* RuC4O4F6 [P-1]: ML-r2SCAN+rVV10 (remark: without LO-TO splitting) highest phonon wavenumber at q = 0 (without LO–TO splitting) 1620 1/cm
* β-Al0.75In0.5Ga0.75O3/β-AlGaO3 heterojunction, strained to β-AlGaO3 (001): an ML model of a dielectric-dependent hybrid+SOC (remark: this method failed a lab check) conduction-band offset (second layer minus the first layer) 1.04 eV
* amorphous Al64Co36 oxide: ML-r2SCAN+rVV10 (remark: a learned potential made the glass) elastic modulus 145 GPa
* La24Ti7SbO48 [Cm]: ML-HSE estimated bandgap energy 1.41 eV
* Al0.95Si0.05O1.52 glass: ML-r²SCAN (remark: a learned potential made the glass) static relative permittivity 8.3
* Mn7V5O16 (1 0 0) surface [P-1]: ML-r2SCAN+U surface formation energy 1.14 J/m²
* La6Y4Sn25Ge5 [P21/c]: ML-r²SCAN shear modulus μ 32.2 GPa
* In0.75Mg0.16Te0.09O1.47 glass: ML-r²SCAN (remark: a learned potential made the glass) static relative permittivity 15.7
* Hf2N2Se [P63/mmc], Cl on Se's site, in the growth that favours it most: ML-r2SCAN with HSE06 band edges (remark: further charges may be stable) formation energy (E_F = E_g/2) -0.52 eV
* amorphous Ga20Ge25Se55: ML-r2SCAN+rVV10 (remark: a learned potential made the glass) formation energy per atom (E_form) -0.34 eV per atom
* face-centered cubic gold, dilute Ag impurity: ML-r²SCAN impurity solution energy relative to its pure element -0.20 eV
* Tl3Fe/a-HfO2 interface: ML-r²SCAN (remark: a learned potential made the glass; this method failed a lab check) Φ_m,eff 3.89 eV